Machine-learning estimates, not calculations

| formula | functional | remark | work of separation [J/m2] |
|---|---|---|---|
| I41md TaP(101) on P6/mmm YCo5(11-21) | surrogate r²SCAN+rVV10 | - | 3.98 |
| CaTiO3(100) with a CuZn(110) overlayer | surrogate r²SCAN+rVV10 | this method failed a lab check: a work of adhesion's change between two substrates | 0.91 |
| TaN(10-10) (P-6m2)/NaCl(100) stack | surrogate r²SCAN+rVV10 | this method failed a lab check: work of separation | 0.25 |
| Pm-3m HfIr3(100) on P-1 CaGe2O5(010) | surrogate r²SCAN+rVV10 | this method failed a lab check: work of separation | 1.83 |
| TiH2(112)/NdRhO3(100) stack | surrogate r²SCAN+rVV10 | this method failed a lab check: work of separation | 3.55 |
| MgCu2(110)/AuBr(001) stack | surrogate r²SCAN+rVV10 | this method failed a lab check: work of separation | 0.8 |
| CsO(010)/ε-GaSe(0001) stack | surrogate r²SCAN+rVV10 | - | 0.32 |
| Ag2BaS2(0001)/WSe2(0001) stack | surrogate r²SCAN+rVV10 | - | 0.5 |
| CaMoO4(001) with a CuPd(110) overlayer | surrogate r²SCAN+rVV10 | this method failed a lab check: a work of adhesion's change between two substrates | 0.74 |
| hexagonal NbN(10-11)/ZrRu(111) stack | surrogate r²SCAN+rVV10 | - | 4.29 |
| Cu3Au(110)/Si3Ge(112) [diamond structure (110)] stack | surrogate r²SCAN+rVV10 | this method failed a lab check: work of separation | 2.6 |
| ScAl3(100)/LiI(110) stack | surrogate r²SCAN+rVV10 | this method failed a lab check: work of separation | 0.44 |
| Pm-3m ScPt(111) on Fm-3m HfO2(111) | surrogate r²SCAN+rVV10 | this method failed a lab check: work of separation | 1.43 |
| KBr(110)/RbNdSe2(10-14) stack | surrogate r²SCAN+rVV10 | - | 0.32 |
| B-terminated ReB2(0001) with a Be(0001) overlayer | surrogate r²SCAN+rVV10 | this method has passed no lab check, and failed one on pairs that react | 2.09 |
| DyH2(111)/CaPtO3(010) stack | surrogate r²SCAN+rVV10 | this method failed a lab check: work of separation | 4.17 |